Machine-learning estimates for possibly hypothetical materials.

Ca3ZrTiRu2O12 in P21/c by ML-HSE -> estimated electronic band gap 2.0 eV
Li3SnO5 in I4/mmm by ML-HSE -> estimated electronic band gap 2.6 eV
Ag3 O12 V4 in C2 by ML-HSE -> estimated electronic band gap 0.3 eV
Co1 F6 In1 Mn1 in P-1 by ML-HSE -> estimated electronic band gap 3.7 eV